Estimates from a network trained on simulations for materials that may not exist

formula; space group; case; functional; remark; result
Al3Ag2As; #123; -; ML-DFT (r2SCAN); -; unscreened plasma energy of free electrons 6.7 eV
La2AcRu; #62; -; ML-DFT (r2SCAN); -; interband ε2 (0.5 eV) 83
ScRh4CuPt2; #123; -; ML-DFT (r2SCAN); -; rms Fermi velocity 3.6 ×10⁵ m/s
Ba3V3N7; #12; -; ML-DFT (r2SCAN); -; minimum lattice thermal conductivity 0.9 W/(m K)
Fr3KLi2Fe2F12; #129; -; ML-DFT (r2SCAN); -; largest atomic moment 4 μB
V2Zn3CuPd16; C2/m; -; ML-DFT (r2SCAN); -; interband ε2 (2 eV) 27
H19Se17ClO; #2; -; ML-r2SCAN+rVV10; -; distance to the next valence band 0.02 eV
Sr2Y3InSi3Pd9; #9; -; ML-DFT (r2SCAN); -; wavelength (dip in reflectance) 485 nm
YAgZrS4; #74; -; ML-DFT (r2SCAN); -; electron mass (along c) 0.6 m_e
Ru2GeB2; #139; -; ML-DFT (r2SCAN); -; universal anisotropy index 0.3
CeAgAl3; #107; -; ML-DFT (r2SCAN); -; size of the spin polarisation at Fermi level 0 %
Sr2MgSc2AlSn4; P63/mmc; -; ML-DFT (r2SCAN); -; reflectance (dip in reflectance) 45 %
cadmium tellurite (CdTeO3); #62; -; ML-DFT (r2SCAN); -; highest polar longitudinal frequency 754 cm-1
HfN(100) on a Si(100) substrate; -; -; ML-r2SCAN+rVV10 with HSE06 band edges; this method failed a lab check; hole barrier 0.4 eV
Li2MnGeTe2S2; #42; -; ML-DFT (r2SCAN); -; zero point energy 36 meV/atom
SrIr; Pm-3m; -; ML-DFT (r2SCAN); -; hydrostatic bulk modulus 71 GPa
Rb4Au2Cl; Fdd2; -; ML-DFT (r2SCAN); -; states at Fermi level 0.20 per eV per atom
BaSrNp2F14; #26; -; ML-DFT (r2SCAN); -; electronic polarisability 21 Å³ per formula unit
W2O3(PO4)2; #84; -; ML-r2SCAN+rVV10 shifted to the HSE06 gap; -; Abbe number 24
C4H4Mn3O10P2; #2; -; ML-r2SCAN+U+rVV10; -; largest atomic moment 4 μB
AlRhAsZn; F-43m; -; ML-DFT (r2SCAN); -; interband ε2 (2 eV) 13
KAgZnBr4; #11; -; ML-r2SCAN+rVV10; -; distance to the next valence band 0.01 eV
Ti5Cr6Cd4In5; #155; -; ML-DFT (r2SCAN); -; plasmonic quality −ε1/ε2 at 633 nm 0.0
SrZn2Pt3; #72; -; ML-DFT (r2SCAN); -; absorption of a small sphere in water (400 to 700 nm) 18 μm²/μm³
CeVGe3; I4mm; -; ML-DFT (r2SCAN); -; reflectance (550 nm) 53 %
Y6HoInCo4Cu2; P4mm; -; ML-DFT (r2SCAN); 4f moments left out; spin polarisation at Fermi level -2 %
Ti2Co3RuP4; P-4m2; -; ML-DFT (r2SCAN); -; least unscreened plasma energy over polarisations 2.2 eV
Sr3Pr2O6; #139; (001) slab; ML-DFT (r2SCAN); 4f levels left out; estimated gap at face 3.0 eV
MgPtIrC; F-43m; -; ML-DFT (r2SCAN); -; interband ε2 (3 eV) 11
Ga7V8ReS32; #1; -; ML-DFT (r2SCAN); -; magnetic moment 0.08 μB per atom
Hf4ZrNbMo13; #12; -; ML-DFT (r2SCAN); -; resistivity times mean free path 11 ×10⁻¹⁶ Ω m²
Mg3Nb2InGa2; #12; -; ML-DFT (r2SCAN); -; reflectance (550 nm) 49 %